Estimates for ideal, clean interfaces

Crystal & Functional & Separation work [J/m^2] \\
\hline
hexagonal Ta₄AlC₃(0001) covered by tetragonal MnPd(110) & ML-predicted r2SCAN+rVV10 & 4.09 \\